Output of a DFT surrogate for real and hypothetical materials (not calculations).

According to ML-r²SCAN, a (100) slab of Ag1 Rh3 Zn4 (space group I4/mmm) has an adsorption energy of S by r2SCAN of -1.66 eV. According to ML-r2SCAN+D3, amorphous Ge25Sb10Se65 (remark: a learned potential made the glass) has an estimated gap without tail states of 1.72 eV. At the ML-r2SCAN+rVV10 with HSE06 band edges level, Sn on Sb's site in Sr3Sb14 (space group P21/c) (in the growth that favours it most) (remark: further charges may be stable) shows a formation energy with Fermi level in mid gap of 0.24 eV. At the ML-r²SCAN level, Al6 Sr1 Zn4 (space group P-6m2) shows an estimated band gap of 0.00 eV.